Estimated by a model fitted to DFT

compound, functional, work of separation [J m-2]
Nb2Se9(001) [P-1] on CrN(100) [Fm-3m], ML-predicted r²SCAN+rVV10, 0.71